Learned estimates of DFT results for known or invented materials

When PbZn11W12O48 (C2) is calculated with ML-r2SCAN, the bulk modulus is 149 GPa.
When Al4CdAs4S (I-4, No. 82) is calculated with ML-r²SCAN+rVV10, the bulk modulus is 72 GPa.
When Pd3AlSr3Se6 (Pmn2_1, No. 31) is calculated with ML-PBEsol, the bulk modulus is 56 GPa.
We ran ML-r2SCAN on GaCdAsSe (Pmm2, No. 25) and found that its bulk modulus is 59 GPa.
We ran ML-PBEsol on CrTi7P16O56 (P-1, No. 2) and found that its bulk modulus is 53 GPa.
When Pd3Sr2 (Immm, No. 71) is calculated with ML-r2SCAN, the bulk modulus is 65 GPa.
When K4Rb4H3S (P-3m1) is calculated with ML-r²SCAN+rVV10, the bulk modulus is 8.1 GPa.
We ran ML-r2SCAN on CdCuTe2O6 (Pna2_1, No. 33) and found that its bulk modulus is 56 GPa.
When AgBa3N (P6_3/mmc, No. 194) is calculated with ML-r²SCAN+rVV10, the bulk modulus is 21.5 GPa.
We ran ML-r2SCAN on Sc4Ni2IrZn (R-3m) and found that its bulk modulus is 117 GPa.
When ZrLa4N5 (I4, No. 79) is calculated with ML-r2SCAN, the bulk modulus is 132 GPa.
We ran ML-r2SCAN on Fe8N7 (P-6, No. 174) and found that its bulk modulus is 159 GPa.